Estimates from a network trained on simulations (not simulated directly).

At the ML-r²SCAN level, Au4GeBi2As (P2/m) shows a minimum plasma frequency of 7.1 eV.
According to ML-r²SCAN, rhombohedral Ag$_4$CaP$_2$ (R$\bar{3}$m, #166) has a minimum plasma frequency of 1.2 eV.
According to ML-r²SCAN, tetragonal AgBaInLa (P4mm, #99) has a minimum plasma frequency of 2.8 eV.
At the ML-r²SCAN level, Ho2Ni19Ge2B15 (Pnnn) shows a minimum plasma frequency of 1.6 eV.
At the ML-r²SCAN level, orthorhombic Au$_2$PdZn$_3$ (Cmmm, #65) shows a minimum plasma frequency of 7.8 eV.
At the ML-r²SCAN level, tetragonal Al$_4$CoRh$_2$Y$_2$ (I4/mmm, #139) shows a minimum plasma frequency of 3.0 eV.
At the ML-r²SCAN level, tetragonal IrRh$_3$V$_2$Zn$_2$ (P4/mmm, #123) shows a minimum plasma frequency of 2.8 eV.
At the ML-r²SCAN level, Ba2NiPt3Sb4 (P-4m2) shows a minimum plasma frequency of 2.2 eV.